Estimates for ideal, clean interfaces

Crystal  Method  Ideal work of separation (W_sep) [J/m2]
Cmcm Fe3Al2Si4(010) on C2/c Cu6Sn5(100)  ML-estimated r2SCAN+rVV10  2.16
Rh(111) [Fm-3m] on top of Ta3B2(111) [P4/mbm]  ML-estimated r2SCAN+rVV10  5.37